Properties predicted by machine learning.

[ML-DFT (r2SCAN)] Sb2Mo4CoAl (R-3m): rigidity modulus = 74 GPa
[ML-DFT (r2SCAN)] La3Zr9C8N4 (Pmm2): rigidity modulus = 128 GPa
[ML-DFT (r2SCAN)] rhombohedral Y2TiBi2Te4O4 (R3m): bulk modulus K = 44.0 GPa
[ML-DFT (r2SCAN)] cubic Sr2FeH6 (Fm-3m), temperature: 300 K: lattice contribution to thermal conductivity in the isotopically pure limit = 17.3 W/m-K
[ML-DFT (r2SCAN)] a-Al2O3/crystalline ZrC interface, interfacial oxygen 2 nm⁻² (remark: a learned potential made the glass; this method failed a lab check): WF_eff = 3.54 eV
[ML-hybrid DFT (HSE06)] monoclinic InGa2As3 (Cc), point defect Mn(Ga) (remark: further charges may be stable): (+1/0) thermodynamic transition level above the valence band edge = 0.01 eV
[ML-DFT (r2SCAN)] hexagonal FeSi2Ni4B2(10-10) surface (P6_3/mcm): vacuum work function = 4.99 eV
[an ML model of a dielectric-dependent hybrid with spin–orbit coupling] Y0.5La0.5LuO3/La0.5Bi0.5In0.5Lu0.5O3 heterojunction, (001) orientation, at the in-plane lattice constant of KNbO3 (remark: this method failed a lab check): ΔEc (La0.5Bi0.5In0.5Lu0.5O3 relative to La0.5Y0.5LuO3) = -1.97 eV
[ML-DFT (r2SCAN)] Hf3Al (I4/mmm), (112) surface: specific surface energy = 1.93 J/m^2
[ML-DFT (r2SCAN)] rhombohedral CaPd2Au (R-3m): plasma frequency = 3.88 eV
[ML-r²SCAN+rVV10 with HSE06 band edges] Hf(0001) on CaTiO3(100) (orthorhombic perovskite structure): n-type SBH = -0.02 eV
[ML-r²SCAN+U] RaSr4Fe4PtO12 (Cc): rigidity modulus = 51 GPa